crystal & functional & separation between the metal and substrate slabs [angstrom] \\
\hline
Pt3Sn(111)/BaO-terminated BaTiO3(001) & ML-r²SCAN+rVV10 & 3.06 \\
Rh(111) on N-ended Ta2N(11−21) (ε-Fe2N structure) & ML-r²SCAN+rVV10 & 1.50 \\
Ir(111)/LaInO3(001) & ML-r²SCAN+rVV10 & 1.86 \\
Ni(001)/PbF2(111) & ML-r²SCAN+rVV10 & 1.88 \\
CoAl(110)/La-terminated La2SiO5(010) & ML-r²SCAN+rVV10 & 1.89 \\
Ta(110) on MoO2(010) (tugarinovite structure) & ML-r²SCAN+rVV10 & 1.16 \\
Tl(0001)/TiB(101) & ML-r²SCAN+rVV10 & 2.00 \\
CuZn(110)/baddeleyite-type ZrO2(111) & ML-r²SCAN+rVV10 & 1.89 \\